Surrogate-model predictions

chalcopyrite CuAlTe2(110)/orthorhombic NaAlF4(010) junction by ML-predicted r2SCAN+rVV10 → work of separation 0.16 J m⁻²
Ba(110)–PbO(001) interface by ML-predicted r2SCAN+rVV10 (remark: this method failed a lab check: a work of adhesion's change between two substrates) → work of separation 0.45 J m⁻²
R-3m Bi(01-12) on P4/mmm MnIr(101) by ML-predicted r2SCAN+rVV10 → work of separation 1.98 J m⁻²
bcc Na(100)/orthorhombic CuTe(001) junction by ML-predicted r2SCAN+rVV10 → work of separation 0.96 J m⁻²